Estimated by a model fitted to DFT

monoclinic HfO2 [P21/c], Fe_Hf-Ta_Hf complex
functional: ML-estimated HSE06
binding energy (positive if they attract) (Fe_Hf(-2) + Ta_Hf(0) → Fe_Hf–Ta_Hf(-2)): 0.16 eV

HfZrO4 [Pc], Mn_Hf-O_i complex, an ordered alloy
functional: ML-predicted HSE06
binding energy when E_F lies at the host's own trapped hole's level: -0.12 eV

4H-SiC, nearest-neighbor pair of an Al_Si substitution and substitutional Al on the Si sublattice
functional: estimated HSE06
complex binding energy with E_F at the conduction band's bottom: -0.52 eV

sapphire (Al2O3), complex of Cl substituting for O and a Cu atom at an interstitial site
functional: ML-estimated HSE06
binding energy (positive if they attract) (Cl_O(+1) + Cu_i(+3) → Cl_O–Cu_i(+4)): -0.77 eV

wurtzite GaN, complex of Li at a Ga site and a vacant Ga site
functional: ML-estimated HSE06
energy lowering upon pairing, Li_Ga(-1) + v_Ga(+1) → Li_Ga–v_Ga(0): 1.72 eV